Q: What does ML-r²SCAN give for the Pd-Au-Zn compound PdAu3Zn8 (P1)?
A: The heat of formation is -0.22 eV per atom.